These calculated values have been blurred a little, so none is exact

{"formula": "4H-SiC", "case": "Cl_C-Mg_Si complex", "xc": "approximate HSE06", "binding energy for Cl_C(+1) + Mg_Si(-2) → Cl_C–Mg_Si(-1) [eV]": 2.43}